Please note that all values here are machine-learned estimates of the indicated method's results, not actual calculations or measurements. Some random noise has been added.

Note on wurtzite BeO with an interstitial O atom sitting right next to an empty Be lattice site: neutral-pair binding energy with ML-estimated HSE06 is 4.6 eV.
The table lists the ML-estimated HSE06 pairwise binding energy for bulk 2H-WS2 containing a vacancy on the S sublattice and the Bi_S substitutional defect as nearest neighbours (remark: all defects neutral) as about 0.36 eV.
ML-estimated HSE06 puts the binding energy (drop in energy from two distant neutral defects to one neutral pair) for diamond with H on the C sublattice sitting right next to Ti on the C sublattice at 6.5 eV.
The ML-estimated HSE06 value of the association energy (energy released on pairing, with all species neutral) for hafnon, HfSiO4 with the Cl interstitial sitting right next to Se substituting for O is 1.3 eV.
System: a defect pair in CaF2 (Fm-3m) with a single N atom replacing F next to interstitial N; functional: ML-estimated HSE06; neutral-pair binding energy: 7.4 eV.
In ML-estimated HSE06, the pair binding energy associated with an empty Zn lattice site next to H occupying one Te site in ZnTe (F-43m) (remark: all defects neutral) is 1.3 eV.
In the ML-estimated HSE06 description of the nearest-neighbour configuration of substitutional Au on the Ti site and P on the O sublattice in TiO2 (I41/amd), the neutral-pair binding energy is about 2.62 eV.
The ML-estimated HSE06 result for the binding energy (neutral pair relative to its separate neutral parts, positive if bound) of Zn at a site normally held by Y paired with the V_Y defect at nearest-neighbour distance in Y2O3 is -1.0 eV.
In ML-estimated HSE06, the defect-defect binding energy associated with interstitial Na captured by the V_O defect in Al2O3 (C2/m) (remark: all defects neutral) is 2.48 eV.
For the nearest-neighbour configuration of the Mo_i defect and the Li interstitial in CaF2 (Fm-3m), the pair stabilization energy (energy saved by combining two neutral defects into a neutral complex) at the ML-estimated HSE06 level of theory is -0.18 eV.
Turning to S on the N sublattice and a single Na interstitial in adjacent positions in the wurtzite GaN lattice, the ML-estimated HSE06 pair binding energy (neutral charge states, negative if unbound) amounts to 0.7 eV.
For the 1NN complex of the Mo_W substitutional defect with the W monovacancy in bulk 2H-WS2, ML-estimated HSE06 gives the neutral binding energy (referenced to the two isolated neutral defects, positive if pairing is favoured) as 0.3 eV.
Going by ML-estimated HSE06, the association energy (energy released on pairing, with all species neutral) for the nearest-neighbour pair of Be occupying one Y site and a single Zr interstitial in Y2O3 should be 7.81 eV.
Checked the ML-estimated HSE06 binding energy (separated minus paired, all defects neutral) for a single Cu interstitial in the first coordination shell of a single Sb atom replacing Sn in litharge-type SnO and got -0.1 eV.
Entry for interstitial Cu with a vacant O site as its nearest neighbour in HfO2 (P21/c): ML-estimated HSE06 pair binding energy (neutral charge states, negative if unbound) = 1.6 eV.
